Estimated by a model fitted to DFT

According to ML-estimated hybrid DFT (HSE06), the Nb–vacancy pair moving on the Si sublattice in 4H-silicon carbide (q = 0) has a migration barrier of 5.05 eV.